# Surrogate-model predictions for known or invented materials

compound & space group & functional & result \\
\hline
La$_2$Pt$_3$Zn$_4$Ga & P$\bar{4}$m2 & ML-r²SCAN & interband contribution to ε$_2$ at 3 eV 10.6 \\
Y$_3$VPd$_2$ & P4/mmm & ML-r²SCAN & lowest-energy plasmon 11.4 eV \\